Machine-learning estimates for real and hypothetical materials (not calculations):

Task: estimate the ML-r²SCAN result for Sb-doped Ni at 900 K.
Answer: GB segregation free energy -0.7 eV

Q: What does ML-r²SCAN give for a-Fe–Ti–Zr–B (47 at.% Fe, 37 at.% Ti, 7 at.% Zr and 9 at.% B) (remark: a learned potential made the glass; the modulus is about 15% above a fully relaxed glass's)?
A: The E is 114 GPa.

Q: What does ML-r2SCAN with HSE06 band edges give for Y2In deposited on CdTe(110) (remark: this method failed a lab check)?
A: The Schottky barrier to the conduction band is -0.2 eV.

Task: estimate the ML-r²SCAN result for Y16AlSi11 (space group P-4).
Answer: K_0 72 GPa

Q: What does ML-r²SCAN give for V5Zn2Ga10Ag9 (space group P4/mmm)?
A: The plasma frequency ω_p is 3.2 eV.

Q: What does ML-r2SCAN+rVV10 give for TaN(100) [Fm-3m] with a CuAlSe2(110) [I-42d] overlayer (remark: this method failed a lab check)?
A: The interface separation energy is 1.1 J m⁻².

Task: estimate the ML-r²SCAN result for La2Ni3 deposited on AlGaN2(0001).
Answer: specific interfacial energy 0.3 J m⁻²

Task: estimate the ML-r2SCAN+rVV10 with HSE06 band edges result for KF(100) [Fm-3m] on a Th2N2Te(103) [I4/mmm] substrate.
Answer: barrier height for holes going from KF to Th2N2Te -5.8 eV

Task: estimate the ML-r²SCAN result for the neutral Li vacancy (V_{Li}) in Li5Sc3GeO9 (space group I4_1/amd) (Li-rich).
Answer: E_form 4.7 eV

Task: estimate the ML-r²SCAN result for La2HfN2Se2 (space group I4/mmm).
Answer: hole effective mass m_h* 0.5 m_0

Task: estimate the ML-r2SCAN+rVV10 result for the (100) KHPo surface (space group Pbca).
Answer: surface formation energy 0.2 J m⁻²

Q: What does ML-r²SCAN give for the (210) ruthenium monosilicide surface (space group Pm-3m)?
A: The surface formation energy is 2.1 J m⁻².